Machine-learning estimates, not calculations

Within ML-HSE06, interstitial Cl diffusion in 4H-carborundum (q=+3) is found to have a migration barrier of 2.35 eV.